Machine-learning estimates, not calculations

* rutile TiO2 (space group P42/mnm), Sr on Ti's site next to Y on Ti's site: estimated HSE06 pair binding energy for (Sr_Ti-Y_Ti)[+] from Sr_Ti[0] + Y_Ti[+] (positive means attraction) 0.42 eV
* quartz (silica) (space group P3221), (Al_Si + Li_Si) complex: ML-predicted HSE06 pair binding energy for (Al_Si-Li_Si)[4−] from Al_Si[−] + Li_Si[3−] (positive means attraction) -2.41 eV
* bixbyite In2O3 (space group Ia-3), Fe on In's site next to Ga on In's site: surrogate HSE06 pair binding energy for neutral defects (positive means attraction) -0.02 eV
* CuAu-type InGaAs2, (P_Ga + Sr_Ga) complex, chemically ordered alloy: surrogate HSE06 pair binding energy for (P_Ga-Sr_Ga)[+] from P_Ga[2+] + Sr_Ga[−] (positive means attraction) 0.77 eV
* diamond cubic Si (space group Fd-3m), Be on Si's site next to Se on Si's site: ML-estimated HSE06 pair binding energy for neutral defects (positive means attraction) 3.55 eV
* zinc-blende indium phosphide (space group F-43m), (Cu_In + O_P) complex: ML-predicted HSE06 pair binding energy for (Cu_In-O_P)[0] from Cu_In[−] + O_P[+] (positive means attraction) 0.87 eV
* HfO2 (space group Pca21), Lu on Hf's site next to interstitial C: estimated HSE06 pair binding energy for (Lu_Hf-C_i)[3+] from Lu_Hf[−] + C_i[4+] (positive means attraction) 0.99 eV
* hexagonal lanthanum oxide, (Al_La + Br_O) complex: ML-HSE06 pair binding energy for (Al_La-Br_O)[+] from Al_La[0] + Br_O[+] (positive means attraction) 0.98 eV